Approximate values from a learned model for possibly hypothetical materials (not first-principles results):

Q: What does ML-r²SCAN+rVV10 with HSE06 band edges give for a Cu₃Ge(100) contact to RbSmO₂(0001) (remark: this method failed a lab check; 4f levels left out)?
A: The electron injection barrier is 4.16 eV.